formula, space group, case, functional, remark, trap level E_t − E_v (+1/0) [eV]
SnZnAsP, I2_12_12_1, Sc atom occupying a Zn lattice site, ML-HSE06, further charges may be stable, 1.13
SnGePt2O8, Pmn2_1, missing O atom, ML-HSE06, further charges may be stable, 0.91
TlScHfSe4, Pnma, Hf on Tl's site, ML-HSE06, further charges may be stable, 1.38
Rb2Pb(OH)6, R-3, Pb vacancy, ML-HSE06, further charges may be stable, 1.96
Sr5Mo2N7, P-1, O on N's site, ML-r²SCAN with HSE06 band edges, further charges may be stable, 1.61
AlPO4, P3_121, Ti atom occupying an Al lattice site, ML-HSE06, further charges may be stable, 4.04
MnCu2Te2, P-3m1, Tm atom occupying a Cu lattice site, ML-r²SCAN with HSE06 band edges, further charges may be stable; 4f levels left out, 0.95
LaCuOS, P4/nmm, C on O's site, ML-HSE06, further charges may be stable, 0.77